## tetragonal Te$_4$Mg$_3$ (space group I4/mmm)
ML-r2SCAN meta-GGA results
interband ε2 (1 eV): 1.5

## Ca3Mg2Al (space group P4/mmm)
ML-r2SCAN meta-GGA results
interband ε2 (1 eV): 12

## monoclinic Rh$_2$Ca$_2$Sb (space group C2/c)
ML-r2SCAN meta-GGA results
interband ε2 (1 eV): 30

## hexagonal Pt$_4$Co$_{10}$Fe$_4$Ga$_8$Na (space group P6/mmm)
ML-r2SCAN meta-GGA results
interband ε2 (1 eV): 34

## tetragonal Nb$_2$HfC$_3$ (space group P4/nmm)
ML-r2SCAN meta-GGA results
interband ε2 (1 eV): 14

## trigonal Pr$_{12}$In$_{12}$TeRhBr$_{16}$ (space group P31m)
ML-r2SCAN+rVV10 results
interband ε2 (1 eV): 10

## cubic AlGaIrLi (space group F$\bar{4}$3m)
ML-r2SCAN meta-GGA results
interband ε2 (1 eV): 15

## tetragonal AuMgSr (space group P4/nmm)
ML-r2SCAN meta-GGA results
interband ε2 (1 eV): 21

## HoMgNi (space group Cmcm)
ML-r2SCAN meta-GGA results
interband ε2 (1 eV): 36

## rhombohedral Sn$_2$CaSb$_2$ (space group R$\bar{3}$m)
ML-r2SCAN+rVV10 results
interband ε2 (1 eV): 10

## tetragonal Tl$_5$AsSe$_2$ (space group I4/mmm)
ML-r2SCAN+rVV10 results
interband ε2 (1 eV): 12

## hexagonal Sc$_4$C$_2$AuS (space group P$\bar{6}$m2)
ML-r2SCAN meta-GGA results
interband ε2 (1 eV): 8

## cubic Co$_6$Nb$_2$N (space group Fm$\bar{3}$m)
ML-r2SCAN meta-GGA results
interband ε2 (1 eV): 35

## hexagonal Mn$_2$Cr$_2$C$_3$ (space group P6$_3$/mmc)
ML-r2SCAN meta-GGA results
interband ε2 (1 eV): 36

## cubic AlAg$_6$Sr$_{12}$ (space group Im$\bar{3}$)
ML-r2SCAN meta-GGA results
interband ε2 (1 eV): 26

## triclinic Au$_6$Ag$_{14}$Cu$_8$Mg$_{15}$Ca$_6$ (space group P1)
ML-r2SCAN meta-GGA results
interband ε2 (1 eV): 43

## Fe2GaB2 (space group I4/mmm)
ML-r2SCAN meta-GGA results
interband ε2 (1 eV): 20

## orthorhombic ZnAu$_2$Al$_6$ (space group Immm)
ML-r2SCAN meta-GGA results
interband ε2 (1 eV): 19

## MoNi4Ru (space group Cmcm)
ML-r2SCAN meta-GGA results
interband ε2 (1 eV): 76

## monoclinic BiGaCa$_2$Sb (space group P2$_1$/m)
ML-r2SCAN+rVV10 results
interband ε2 (1 eV): 8

## orthorhombic SbW$_{14}$Mo (space group Cmmm)
ML-r2SCAN meta-GGA results
interband ε2 (1 eV): 39

## rhombohedral Y$_5$S$_4$ (space group R$\bar{3}$m)
ML-r2SCAN+rVV10 results
interband ε2 (1 eV): 35

## Ge3SmV (space group #150)
ML-r2SCAN meta-GGA results
interband ε2 (1 eV): 23

## orthorhombic In$_3$AgBa (space group Cmcm)
ML-r2SCAN meta-GGA results
interband ε2 (1 eV): 26